# ML estimates for materials that may not exist (not simulated directly)

ML-HSE06 with spin–orbit coupling run on Al0.1875Ga0.8125N–In0.125Al0.75Ga0.125N heterointerface on a (0001) Al0.625Ga0.375N substrate (remark: this method failed a lab check) finished: valence-band offset (first layer minus the second layer) = 0.24 eV
ML-HSE06 with spin–orbit coupling run on In0.125Ga0.875As–ZnSe0.9375Te0.0625 heterointerface on a (001) GaAs substrate (remark: this method failed a lab check) finished: valence-band offset (first layer minus the second layer) = 0.80 eV
ML-HSE06 with spin–orbit coupling run on In0.6875Ga0.3125As0.875Sb0.125–GaAs0.1875Sb0.8125 heterointerface on a (001) In0.625Al0.375As substrate (remark: this method failed a lab check) finished: valence-band offset (first layer minus the second layer) = -0.42 eV
ML-HSE06 with spin–orbit coupling run on Al0.75Ga0.25As0.4375P0.5625–Al0.25Ga0.75As0.75Sb0.25 heterointerface on a (001) InP substrate (remark: this method failed a lab check) finished: valence-band offset (first layer minus the second layer) = -0.56 eV
ML-HSE06 with spin–orbit coupling run on Zn0.6875Cd0.3125Se–In0.75Al0.25P heterointerface on a (001) InP substrate (remark: this method failed a lab check) finished: valence-band offset (first layer minus the second layer) = -0.27 eV
ML-HSE06 with spin–orbit coupling run on Si0.28125Ge0.71875–Si0.875Ge0.125 heterointerface on a (001) Cd0.375Mg0.625S substrate (remark: this method failed a lab check) finished: valence-band offset (first layer minus the second layer) = 0.33 eV
ML-HSE06 with spin–orbit coupling run on In0.0625Ga0.9375P–Si0.96875Ge0.03125 heterointerface on a (001) AlAs substrate (remark: this method failed a lab check) finished: valence-band offset (first layer minus the second layer) = -0.18 eV
ML-HSE06 with spin–orbit coupling run on In0.125Ga0.875As/CdS0.75Se0.25 on InP(110) (remark: this method failed a lab check) finished: valence-band offset (first layer minus the second layer) = 1.27 eV
ML-HSE06 with spin–orbit coupling run on Zn0.125Cd0.875Se–Cd0.4375Mg0.5625S0.375Se0.625 heterointerface on a (110) InP substrate (remark: this method failed a lab check) finished: valence-band offset (first layer minus the second layer) = 0.71 eV
ML-HSE06 with spin–orbit coupling run on In0.125Al0.3125Ga0.5625P–Hg0.375Zn0.625S heterointerface on a (001) In0.25Ga0.75As substrate (remark: this method failed a lab check) finished: valence-band offset (first layer minus the second layer) = 0.54 eV
ML-HSE06 with spin–orbit coupling run on In0.4375Ga0.5625As–In0.625Al0.375As0.1875P0.8125 heterointerface on a (110) GaAs substrate (remark: this method failed a lab check) finished: valence-band offset (first layer minus the second layer) = 0.63 eV
ML-HSE06 with spin–orbit coupling run on MgSe0.9375Te0.0625–In0.1875Al0.0625Ga0.75As heterointerface on a (001) In0.25Ga0.75As substrate (remark: this method failed a lab check) finished: valence-band offset (first layer minus the second layer) = -1.45 eV
ML-HSE06 with spin–orbit coupling run on GaSb–In0.25Ga0.75Sb heterointerface on a (001) In0.1875Ga0.8125As substrate (remark: this method failed a lab check) finished: valence-band offset (first layer minus the second layer) = -0.10 eV
ML-HSE06 with spin–orbit coupling run on Al0.625Ga0.375As0.125P0.875–InP heterointerface on a (001) InAs substrate (remark: this method failed a lab check) finished: valence-band offset (first layer minus the second layer) = 0.17 eV
ML-HSE06 with spin–orbit coupling run on In0.5Ga0.5As/In0.1875Al0.4375Ga0.375P on InP(001) (remark: this method failed a lab check) finished: valence-band offset (first layer minus the second layer) = 0.35 eV
ML-HSE06 with spin–orbit coupling run on In0.5625Ga0.4375As0.25Sb0.75–GaAs heterointerface on a (001) GaSb substrate (remark: this method failed a lab check) finished: valence-band offset (first layer minus the second layer) = 0.24 eV